Ba2In5P5 [Pnma], S on P's site by ML-DD-RSH-CAM (remark: further charges may be stable) => charge-state transition level (+/0) referenced to the VBM 0.8 eV
amorphous La82Ba18 oxynitride with 10% N by ML-r2SCAN+rVV10 (remark: a learned potential made the glass) => Young's modulus 63 GPa
Na3CaZnSbO6 [P3m1, No. 156], Cl replacing O, under the most favorable growth conditions for the defect by ML-r2SCAN with HSE06 band edges (remark: further charges may be stable) => defect formation energy with EF halfway between the VBM and CBM 1.1 eV
NdSrPO [F-43m, No. 216] by ML-r²SCAN => compression modulus 74 GPa
Ti3Ag7 [C2/m, No. 12], (510) surface by an ML model of the study of adsorption in HSE06+D4 (starting from r2SCAN's structures) => energy change on oxygen adsorption using the HSE06 hybrid functional with Grimme's D4 dispersion -2.2 eV
Ga3InP4 [P-43m, No. 215], P-site vacancy by ML-r2SCAN with HSE06 band edges (remark: further charges may be stable) => charge-state transition level (+/0) referenced to the VBM 1.1 eV
C10H17N5O5 [P21], (010) surface by ML-RPBE => E_ads of OH (RPBE) 1.5 eV
HoPd2Si2 [I4/mmm, No. 139], (103) surface by ML-r²SCAN => surface energy 1.4 J m⁻²